Surrogate-model predictions for materials that may not exist:

[ML-r²SCAN] Ag3Hf on amorphous Al2O3 with 2 O/nm² between them (remark: a learned potential made the glass; this method failed a lab check): effective workfunction Φ_eff = 4.1 eV
[ML-r²SCAN] crystalline Ca₃RuC₄ in contact with amorphous Al₂O₃ (remark: a learned potential made the glass; this method failed a lab check): effective workfunction Φ_eff = 3.4 eV
[ML-r²SCAN] crystalline Ru₃Rh in contact with amorphous SiO₂ (remark: a learned potential made the glass; this method failed a lab check): effective workfunction Φ_eff = 4.7 eV
[ML-r²SCAN] largely disordered Os3Ca on amorphous HfSiO4 (remark: a learned potential made the glass; this method failed a lab check): effective workfunction Φ_eff = 3.9 eV
[ML-r²SCAN] crystalline NbRe in contact with amorphous Al₂O₃ (remark: a learned potential made the glass; this method failed a lab check): effective workfunction Φ_eff = 4.2 eV
[ML-r²SCAN] Hf₃Cr in contact with amorphous ZrO₂ (remark: a learned potential made the glass; this method failed a lab check): effective workfunction Φ_eff = 3.7 eV
[ML-r²SCAN] AlGa in contact with amorphous SiO₂ (remark: a learned potential made the glass; this method failed a lab check): effective workfunction Φ_eff = 4.1 eV
[ML-r²SCAN] largely disordered NiHf on amorphous Al2O3 with 4.5 O/nm² between them (remark: a learned potential made the glass; this method failed a lab check): effective workfunction Φ_eff = 3.7 eV
[ML-r²SCAN] crystalline HfAlC2 on amorphous Al2O3 (remark: a learned potential made the glass; this method failed a lab check): effective workfunction Φ_eff = 3.6 eV
[ML-r²SCAN] MoRu in contact with amorphous SiO₂ (remark: a learned potential made the glass; this method failed a lab check): effective workfunction Φ_eff = 4.1 eV
[ML-r²SCAN] crystalline Ta₃WN₄ in contact with amorphous HfSiO₄ (remark: a learned potential made the glass; this method failed a lab check): effective workfunction Φ_eff = 5.1 eV
[ML-r²SCAN] Mo₃Sb in contact with amorphous ZrO₂ (remark: a learned potential made the glass; this method failed a lab check): effective workfunction Φ_eff = 4.2 eV
[ML-r²SCAN] La3Hf on amorphous HfSiO4 (remark: a learned potential made the glass; this method failed a lab check): effective workfunction Φ_eff = 3.7 eV
[ML-r²SCAN] SrSc in contact with amorphous Al₂O₃, interfacial oxygen 2 nm⁻² (remark: a learned potential made the glass; this method failed a lab check): effective workfunction Φ_eff = 3.2 eV
[ML-r²SCAN] Cd₃Si in contact with amorphous HfO₂ (remark: a learned potential made the glass; this method failed a lab check): effective workfunction Φ_eff = 3.9 eV
[ML-r²SCAN] crystalline Hf3TiN4 on amorphous ZrO2 with 2 O/nm² between them (remark: a learned potential made the glass; this method failed a lab check): effective workfunction Φ_eff = 3.6 eV